Rough figures, taken from calculations and perturbed at random

Formula, Symmetry, Case, Theory, Remark, Result
wurtzite ZnO, -, zinc-site gallium complexed with a zinc vacancy defect, approximate hybrid DFT (HSE06), -, "binding energy of the complex (neutral pair from neutral constituents, > 0 is attractive) 2.91 eV"
monoclinic HfO₂, #14, hafnium-site indium complexed with an oxygen vacancy defect, approximate hybrid DFT (HSE06), -, (2-/3-) triple acceptor level above the valence band 5.65 eV
m-ZrO₂, -, zirconium-site silicon complexed with zirconium-site silicon, approximate hybrid DFT (HSE06), -, "binding energy of the complex (neutral pair from neutral constituents, > 0 is attractive) 1.14 eV"
A-type La₂O₃, -, lanthanum-site germanium complexed with the oxygen self-interstitial, approximate hybrid DFT (HSE06), -, (2+/+) double donor level above the valence band 0.85 eV
alpha-Al2O3, R-3c, C on Al's site next to C on Al's site, approximate hybrid DFT (HSE06), the host may rearrange around C_Al–C_Al(0); C_Al–C_Al(0) may not be converged, (2+/0) transition level above the valence band 3.19 eV
beta-Si3N4, P63/m, C on N's site next to C on Si's site, approximate hybrid DFT (HSE06), -, "binding energy of the complex (neutral pair from neutral constituents, > 0 is attractive) 1.31 eV"
rhombohedral perovskite AlLaO₃, -, aluminum-site hafnium complexed with aluminum-site magnesium, approximate hybrid DFT (HSE06), -, "binding energy of the complex (neutral pair from neutral constituents, > 0 is attractive) 5.02 eV"
4H-SiC, P63mc, P on Si's site next to interstitial C, approximate hybrid DFT (HSE06), -, "binding energy of the complex (neutral pair from neutral constituents, > 0 is attractive) 2.12 eV"